Output of a DFT surrogate for materials that may not exist:

When the Ti-terminated Ti₂SC(0001) (211 MAX type)/Tl(0001) interface is calculated with ML-r2SCAN+rVV10 (remark: this method failed a lab check), the work of separation (WoS) is 2.44 J m-2.
When the NbN(110) (rock salt type)/Pt(001) interface is calculated with ML-r2SCAN+rVV10 (remark: this method failed a lab check), the work of separation (WoS) is 4.09 J m-2.
We ran ML-r2SCAN+rVV10 on the Pt₂Si(100) (ThH2 type)/Ni(111) interface (remark: this method failed a lab check) and found that its work of separation (WoS) is 3.65 J m-2.
When the MgWO₄(010) (wolframite type)/Pt₃Sn(111) interface is calculated with ML-r2SCAN+rVV10 (remark: this method failed a lab check), the work of separation (WoS) is 0.64 J m-2.
We ran ML-r2SCAN+rVV10 on the K-terminated KMgF₃(001) (cubic perovskite type)/TiN(001) interface (remark: this method failed a lab check) and found that its work of separation (WoS) is 0.31 J m-2.
When the B-terminated TaB₂(0001) (aluminium diboride type)/Ta(110) interface is calculated with ML-r2SCAN+rVV10 (remark: this method failed a lab check), the work of separation (WoS) is 5.66 J m-2.
We ran ML-r2SCAN+rVV10 on the Y₂SiO₅(001) (X2 oxyorthosilicate type)/Ni(001) interface (remark: this method failed a lab check) and found that its work of separation (WoS) is 1.35 J m-2.
We ran ML-r2SCAN+rVV10 on the NbC(110) (rock salt type)/Ni(111) interface (remark: this method failed a lab check) and found that its work of separation (WoS) is 4.41 J m-2.
We ran ML-r2SCAN+rVV10 on Ni(001) on MoB2(01−12) (rhombohedral MoB2 structure) (remark: this method failed a lab check) and found that its work of separation (WoS) is 4.26 J m-2.
When the ZrN(001) (rock salt type)/Ca(111) interface is calculated with ML-r2SCAN+rVV10 (remark: this method failed a lab check), the work of separation (WoS) is 1.34 J m-2.
We ran ML-r2SCAN+rVV10 on Ag(111) on Zr-ended Zr2SnC(0001) (211 MAX structure) (remark: this method failed a lab check) and found that its work of separation (WoS) is 3.17 J m-2.
We ran ML-r2SCAN+rVV10 on the La₂O₃(0001) (A-type sesquioxide type)/Cr(110) interface (remark: this method failed a lab check) and found that its work of separation (WoS) is 1.68 J m-2.
When the Sr-terminated SrVO₃(001) (cubic perovskite type)/Co(0001) interface is calculated with ML-r2SCAN+rVV10 (remark: this method failed a lab check), the work of separation (WoS) is 1.22 J m-2.
We ran ML-r2SCAN+rVV10 on the HfSi₂(101) (C49 type)/Hf(0001) interface (remark: this method failed a lab check) and found that its work of separation (WoS) is 3.84 J m-2.
We ran ML-r2SCAN+rVV10 on the Nb₂O₅(111) (B-type pentoxide type)/NiAl(110) interface (remark: this method failed a lab check) and found that its work of separation (WoS) is 0.98 J m-2.
We ran ML-r2SCAN+rVV10 on Tl(0001) on KCl(001) (rock salt structure) (remark: this method failed a lab check) and found that its work of separation (WoS) is 0.24 J m-2.
When the Li₂O(111) (antifluorite type)/Sb(0001) interface is calculated with ML-r2SCAN+rVV10 (remark: this method failed a lab check), the work of separation (WoS) is 0.28 J m-2.
We ran ML-r2SCAN+rVV10 on Cu(001) on BiOCl(001) (matlockite structure) (remark: this method failed a lab check) and found that its work of separation (WoS) is 0.49 J m-2.
We ran ML-r2SCAN+rVV10 on the LaB₆(111) (calcium hexaboride type)/Ir(001) interface (remark: this method failed a lab check) and found that its work of separation (WoS) is 3.77 J m-2.
When the SrMoO₄(001) (scheelite type)/In(101) interface is calculated with ML-r2SCAN+rVV10 (remark: this method failed a lab check), the work of separation (WoS) is 0.37 J m-2.
When the HfC(110) (rock salt type)/Rh(001) interface is calculated with ML-r2SCAN+rVV10 (remark: this method failed a lab check), the work of separation (WoS) is 5.24 J m-2.
When Pd(111) on TiO2(110) (rutile structure) is calculated with ML-r2SCAN+rVV10 (remark: this method failed a lab check), the work of separation (WoS) is 1.09 J m-2.
We ran ML-r2SCAN+rVV10 on the LiTaO₃(10−10) (lithium niobate type)/TiAl(101) interface (remark: this method failed a lab check) and found that its work of separation (WoS) is 1.76 J m-2.
We ran ML-r2SCAN+rVV10 on Ni(111) on LaInO3(010) (orthorhombic perovskite structure) (remark: this method failed a lab check) and found that its work of separation (WoS) is 2.31 J m-2.